Machine-learning estimates, not calculations

| Formula | Functional | Remark | Ideal work of separation [J/m2] |
|---|---|---|---|
| Nb2GaC(10-10)/TbPO4(100) stack | ML-r2SCAN+rVV10 | this method failed a lab check: work of separation | 0.82 |
| LuIr2(111)/WSi2(001) stack | ML-r2SCAN+rVV10 | - | 4.81 |